Machine-learning estimates for real and hypothetical materials (not calculations):

Q: What does ML-DFT-r2SCAN give for LaRhAs (P-62m)?
A: The Fermi-surface rms average of vF is 2.40 ×10⁵ m/s.

Q: What does ML-DFT-r2SCAN give for CuVAs2 (Pmc2_1, orthorhombic)?
A: The Fermi-surface rms average of vF is 2.67 ×10⁵ m/s.

Q: What does ML-DFT-r2SCAN give for CoCr4W (F-43m, cubic)?
A: The Fermi-surface rms average of vF is 2.52 ×10⁵ m/s.

Task: estimate the ML-DFT-r2SCAN result for Ag4Y6Ba (P-6, hexagonal).
Answer: Fermi-surface rms average of vF 2.05 ×10⁵ m/s

Q: What does ML-DFT-r2SCAN give for Mn3Zn4CoSb2Ru5Pt3 (P4/mbm)?
A: The Fermi-surface rms average of vF is 3.72 ×10⁵ m/s.

Task: estimate the ML-DFT-r2SCAN result for AlAg2Ba2 (Cccm, orthorhombic).
Answer: Fermi-surface rms average of vF 3.70 ×10⁵ m/s

Task: estimate the ML-DFT-r2SCAN result for VAl2Mo3 (Cmmm).
Answer: Fermi-surface rms average of vF 3.49 ×10⁵ m/s

Task: estimate the ML-DFT-r2SCAN result for BeNiHf2 (Amm2, orthorhombic).
Answer: Fermi-surface rms average of vF 3.26 ×10⁵ m/s